| formula | space group | case | method | remark | (0/1−) defect level above the top of the valence band [eV] |
|---|---|---|---|---|---|
| Ba4As2O | I4/mmm | interstitial As | ML-r2SCAN+rVV10 with HSE06 band edges | further charges may be stable | 0.62 |
| orthorhombic Cd₂BeTe₂Se | Cmc2₁ | N-for-Se substitution | ML-r2SCAN+rVV10 with HSE06 band edges | further charges may be stable | 0.04 |
| cubic Hf₃N₄ | I4̄3d | Al-for-Hf substitution | ML-r2SCAN with HSE06 band edges | further charges may be stable | 0.00 |
| WMoSe4 | P-6m2 | Mo vacancy | ML-r2SCAN+rVV10 with HSE06 band edges | further charges may be stable | 0.50 |
| KTe3O4N3 | C2/m | N vacancy | ML-DD-RSH-CAM | further charges may be stable | 1.97 |
| monoclinic ZrSnF₆ | P2/c | W-for-Zr substitution | ML-r2SCAN+rVV10 with HSE06 band edges | further charges may be stable | 3.65 |
| InP | P63mc | Pd on In's site | ML-r2SCAN+rVV10 with HSE06 band edges | further charges may be stable | 0.70 |
| In2Al2Ru2O9 | Pbcn | Ru on Al's site | ML-HSE06 | further charges may be stable | 1.64 |